Estimated by a model fitted to DFT

| crystal | method | work of separation [J/m²] |
|---|---|---|
| R-3m Ti5Al2C3(0001) on top of P63/mmc Os(0001) | ML-r2SCAN+rVV10 | 5.64 |